Within ML-r2SCAN with spin–orbit coupling, stannite Ag2CdSnS4 is found to have a VB spin splitting of 0.27 meV.

Within ML-DFT-r2SCAN, TaHf6In (P4/mmm) is found to have a transverse acoustic velocity of 1.92 km/s.

Within ML-DFT-r2SCAN, Zr2Ga2Fe3Ni7Rh2 (Fm-3m) is found to have a largest on-site spin moment (sphere-integrated) of 3.07 Bohr magnetons.

Within ML-DFT-r2SCAN, CuPdRu2 (I4/mmm) is found to have a cohesive energy including spin-orbit coupling of 4.83 eV per atom.